These calculated values have been blurred a little, so none is exact

| crystal | system | functional | (2+/4+) level relative to the valence band maximum [eV] |
|---|---|---|---|
| baddeleyite-type HfO₂ | N substitutional on O | approximate HSE | 1.52 |